Rough figures, taken from calculations and perturbed at random.

The energy on the Al site in the first atomic layer of Al0.5Ga0.5As relative to the main interface site for interfacial Mn occupying Al or Ga lattice sites in the Al0.5Ga0.5As/GaAs(001) heterostructure (1.56×10¹⁴ atoms/cm²), according to approximate r2SCAN, is about 0.0 eV.
Within the approximate r2SCAN approximation, the E_rel (As site, GaAs interior, main interface site = 0) for the Al0.25Ga0.75As/GaAs(001) heterojunction with an interfacial S_As defect (1.56×10¹⁴ atoms/cm²) takes the value 0.1 eV.
The approximate HSE06 result for the E_rel (Al site, Al0.5Ga0.5As interior, main interface site = 0) of interfacial B occupying Al or Ga lattice sites in the Al0.5Ga0.5As/GaAs(001) heterostructure (1.56×10¹⁴ atoms/cm²) is 0.0 eV.
The approximate HSE06 prediction for the site energy w.r.t. the main interface site (substituting for P, 4th InP atomic layer) of interfacial Te occupying As or P lattice sites in the In0.5Al0.5As/InP(001) heterostructure (1.43×10¹⁴ atoms/cm²) is about -0.05 eV.
For Bi_Ge or Bi_Si at the Si0.75Ge0.25/Si(001) interface (1.69×10¹⁴ atoms/cm²) (remark: the alloy is an ordered stand-in), the approximate r2SCAN energy change on moving the impurity from the main interface site to a substitutional site in the third atomic layer of Si is about 0.09 eV.
The approximate HSE06 data give the energy on the As site in the third GaAs atomic layer relative to the main interface site for the Al0.5Ga0.5As/GaAs(001) heterojunction with an interfacial Te_As defect (1.56×10¹⁴ atoms/cm²) as -0.1 eV.
The approximate HSE06 functional places the interstitial energy in the Si0.5Ge0.5 interior with respect to the main interface site for O as an interstitial at the interface of Si0.5Ge0.5 on Ge(001) (1.55×10¹⁴ per cm²) (remark: the alloy is an ordered stand-in) at about -0.03 eV.
In this work, the energy change on moving the impurity from the main interface site to a substitutional site in the third atomic layer of Si for the GaP/Si(001) heterojunction with Ge replacing an interfacial Si atom (1.69×10¹⁴ atoms/cm²) at the approximate HSE06 level is about 0.02 eV.
For Sn in place of Ge or Si at the interface of Si0.75Ge0.25 on Si(110) (1.19×10¹⁴ per cm²) (remark: the alloy is an ordered stand-in), we find the approximate r2SCAN E_rel (Ge site, Si0.75Ge0.25 interior, main interface site = 0) to be about 0.1 eV.
Based on approximate HSE06, the energy difference ΔE for Ge-site substitution in bulk-like Ge, measured from the main interface site for the GaAs/Ge(001) heterojunction with Sb replacing an interfacial Ge atom (1.55×10¹⁴ atoms/cm²) is estimated at about 0.0 eV.
